# Learned estimates of DFT results for known or invented materials (not first-principles results)

SrPtAl [Pnma], (100) surface
functional: ML-r2SCAN
WF: 2.26 eV

BaLa3Ni2O8 [Pnma]
functional: ML-HSE06
predicted bandgap: 0.03 eV

CaLa3Ag4 [P4/mmm]
functional: ML-r2SCAN
enthalpy of formation: -0.26 eV/atom

V3Bi on amorphous HfO2 with 7 O/nm² between them
functional: ML-r2SCAN
remark: a learned potential made the glass
W_sep (unrelaxed): 2.42 J/m²

amorphous Ga31Si22Te47 (at.%)
functional: ML-HSE06
remark: a learned potential made the glass
predicted gap without tail states: 1.76 eV

Rb2TeSe4 [C2/m]
functional: ML-r²SCAN+rVV10
hole effective mass: 0.75 m_0

Na2CrO4 [Pbcn]
functional: ML-r2SCAN
remark: without LO-TO splitting
maximum zone-center phonon frequency (no LO-TO splitting): 991 cm⁻¹

amorphous (Al2O3)0.612(SiO2)0.347(Y2O3)0.041
functional: ML-r²SCAN with HSE06's shift
remark: a learned potential made the glass; this method failed a lab check
predicted E_Tauc: 6.01 eV